At the ML-HSE06+SOC level, In0.25Ga0.75As0.1875Sb0.8125/In0.3125Al0.4375Ga0.25Sb on InAs(001) (remark: this method failed a lab check) shows a valence band lineup (In$_{0.25}$Ga$_{0.75}$As$_{0.1875}$Sb$_{0.8125}$ measured from In$_{0.3125}$Al$_{0.4375}$Ga$_{0.25}$Sb) of 0.0 eV.

At the ML-HSE06+SOC level, the In$_{0.125}$Ga$_{0.875}$As$_{0.5625}$P$_{0.4375}$/GaAsP (12.5% P) heterojunction on a (001) GaAs substrate (remark: this method failed a lab check) shows a valence band lineup (In$_{0.125}$Ga$_{0.875}$As$_{0.5625}$P$_{0.4375}$ measured from GaAs$_{0.875}$P$_{0.125}$) of -0.1 eV.

According to ML-HSE06+SOC, the AlAsP (18.75% P)/SiGe (31.25% Ge) heterojunction on a (001) Si$_{0.71875}$Ge$_{0.28125}$ substrate (remark: this method failed a lab check) has a valence band lineup (AlAs$_{0.8125}$P$_{0.1875}$ measured from Si$_{0.6875}$Ge$_{0.3125}$) of -0.5 eV.

At the ML-HSE06+SOC level, GaAs0.4375Sb0.5625/In0.8125Ga0.1875As on In0.55Ga0.45As(110) (remark: this method failed a lab check) shows a valence band lineup (GaAs$_{0.4375}$Sb$_{0.5625}$ measured from In$_{0.8125}$Ga$_{0.1875}$As) of 0.3 eV.

At the ML-HSE06+SOC level, the AlGaP (87.5% Al)/AlGaP (56.25% Al) heterojunction on a (001) GaP substrate (remark: this method failed a lab check) shows a valence band lineup (Al$_{0.875}$Ga$_{0.125}$P measured from Al$_{0.5625}$Ga$_{0.4375}$P) of -0.2 eV.

At the ML-HSE06+SOC level, the AlGaAs (56.25% Al)/GaAsP (81.25% P) heterojunction on a (001) GaAs substrate (remark: this method failed a lab check) shows a valence band lineup (Al$_{0.5625}$Ga$_{0.4375}$As measured from GaAs$_{0.1875}$P$_{0.8125}$) of -0.1 eV.

According to ML-HSE06+SOC, the InGaAs (31.25% In)/GaPSb (43.75% Sb) heterojunction on a (001) InP substrate (remark: this method failed a lab check) has a valence band lineup (In$_{0.3125}$Ga$_{0.6875}$As measured from GaP$_{0.5625}$Sb$_{0.4375}$) of -0.2 eV.

According to ML-HSE06+SOC, InAs/In0.25Al0.4375Ga0.3125As0.5P0.5 on GaAs(001) (remark: this method failed a lab check) has a valence band lineup (InAs measured from In$_{0.25}$Al$_{0.4375}$Ga$_{0.3125}$As$_{0.5}$P$_{0.5}$) of 0.8 eV.

According to ML-HSE06+SOC, In0.375Al0.625N/Al0.8125Ga0.1875N on AlN(10−10) (remark: this method failed a lab check) has a valence band lineup (In$_{0.375}$Al$_{0.625}$N measured from Al$_{0.8125}$Ga$_{0.1875}$N) of 0.8 eV.

At the ML-HSE06+SOC level, In0.4375Al0.5625As0.5625P0.4375/In0.875Al0.125As0.0625P0.9375 on GaSb(110) (remark: this method failed a lab check) shows a valence band lineup (In$_{0.4375}$Al$_{0.5625}$As$_{0.5625}$P$_{0.4375}$ measured from In$_{0.875}$Al$_{0.125}$As$_{0.0625}$P$_{0.9375}$) of 0.1 eV.

At the ML-HSE06+SOC level, the GaAsSb (50% Sb)/MgSeTe (37.5% Te) heterojunction on a (110) InP substrate (remark: this method failed a lab check) shows a valence band lineup (GaAs$_{0.5}$Sb$_{0.5}$ measured from MgSe$_{0.625}$Te$_{0.375}$) of 1.4 eV.

According to ML-HSE06+SOC, the In$_{0.5625}$Ga$_{0.4375}$As$_{0.5}$P$_{0.5}$/InGaAs (75% In) heterojunction on a (001) InP substrate (remark: this method failed a lab check) has a valence band lineup (In$_{0.5625}$Ga$_{0.4375}$As$_{0.5}$P$_{0.5}$ measured from In$_{0.75}$Ga$_{0.25}$As) of -0.2 eV.

At the ML-HSE06+SOC level, Si0.4375Ge0.5625/Si0.71875Ge0.28125 on Si(001) (remark: this method failed a lab check) shows a valence band lineup (Si$_{0.4375}$Ge$_{0.5625}$ measured from Si$_{0.71875}$Ge$_{0.28125}$) of 0.3 eV.

At the ML-HSE06+SOC level, the InGaP (50% In)/AlGaP (37.5% Al) heterojunction on a (001) GaAs substrate (remark: this method failed a lab check) shows a valence band lineup (In$_{0.5}$Ga$_{0.5}$P measured from Al$_{0.375}$Ga$_{0.625}$P) of 0.0 eV.

According to ML-HSE06+SOC, the Ge/HgZnTe (37.5% Hg) heterojunction on a (001) InP substrate (remark: this method failed a lab check) has a valence band lineup (Ge measured from Hg$_{0.375}$Zn$_{0.625}$Te) of 0.2 eV.

According to ML-HSE06+SOC, the InGaN (6.25% In)/AlGaN (18.75% Al) heterojunction on a (0001) AlN substrate (remark: this method failed a lab check) has a valence band lineup (In$_{0.0625}$Ga$_{0.9375}$N measured from Al$_{0.1875}$Ga$_{0.8125}$N) of 0.3 eV.

At the ML-HSE06+SOC level, the GaN/In$_{0.25}$Al$_{0.0625}$Ga$_{0.6875}$N heterojunction on a (0001) GaN substrate (remark: this method failed a lab check) shows a valence band lineup (GaN measured from In$_{0.25}$Al$_{0.0625}$Ga$_{0.6875}$N) of -0.2 eV.

According to ML-HSE06+SOC, the In$_{0.0625}$Al$_{0.3125}$Ga$_{0.625}$N/Mg$_{0.125}$Cd$_{0.25}$Zn$_{0.625}$O heterojunction on a (10$\bar{1}$0) Al$_{0.1875}$Ga$_{0.8125}$N substrate (remark: this method failed a lab check) has a valence band lineup (In$_{0.0625}$Al$_{0.3125}$Ga$_{0.625}$N measured from Mg$_{0.125}$Cd$_{0.25}$Zn$_{0.625}$O) of -0.2 eV.

At the ML-HSE06+SOC level, the InPSb (31.25% Sb)/In$_{0.75}$Ga$_{0.25}$As$_{0.375}$Sb$_{0.625}$ heterojunction on a (001) GaSb substrate (remark: this method failed a lab check) shows a valence band lineup (InP$_{0.6875}$Sb$_{0.3125}$ measured from In$_{0.75}$Ga$_{0.25}$As$_{0.375}$Sb$_{0.625}$) of -0.4 eV.

According to ML-HSE06+SOC, the InGaAs (93.75% In)/In$_{0.6875}$Al$_{0.3125}$As$_{0.4375}$P$_{0.5625}$ heterojunction on a (110) InP substrate (remark: this method failed a lab check) has a valence band lineup (In$_{0.9375}$Ga$_{0.0625}$As measured from In$_{0.6875}$Al$_{0.3125}$As$_{0.4375}$P$_{0.5625}$) of 0.5 eV.

According to ML-HSE06+SOC, InAs0.875Sb0.125/Al0.875Ga0.125As0.4375Sb0.5625 on InP0.5625Sb0.4375(001) (remark: this method failed a lab check) has a valence band lineup (InAs$_{0.875}$Sb$_{0.125}$ measured from Al$_{0.875}$Ga$_{0.125}$As$_{0.4375}$Sb$_{0.5625}$) of 0.0 eV.

At the ML-HSE06+SOC level, GaSb/In0.5Al0.375Ga0.125As0.9375P0.0625 on GaP(110) (remark: this method failed a lab check) shows a valence band lineup (GaSb measured from In$_{0.5}$Al$_{0.375}$Ga$_{0.125}$As$_{0.9375}$P$_{0.0625}$) of 1.2 eV.

According to ML-HSE06+SOC, the In$_{0.375}$Ga$_{0.625}$As$_{0.0625}$Sb$_{0.9375}$/AlAsSb (68.75% Sb) heterojunction on a (001) GaSb substrate (remark: this method failed a lab check) has a valence band lineup (In$_{0.375}$Ga$_{0.625}$As$_{0.0625}$Sb$_{0.9375}$ measured from AlAs$_{0.3125}$Sb$_{0.6875}$) of 0.6 eV.

At the ML-HSE06+SOC level, the In$_{0.75}$Al$_{0.25}$As$_{0.375}$Sb$_{0.625}$/InAlSb (12.5% In) heterojunction on a (001) In$_{0.125}$Al$_{0.875}$Sb substrate (remark: this method failed a lab check) shows a valence band lineup (In$_{0.75}$Al$_{0.25}$As$_{0.375}$Sb$_{0.625}$ measured from In$_{0.125}$Al$_{0.875}$Sb) of 0.1 eV.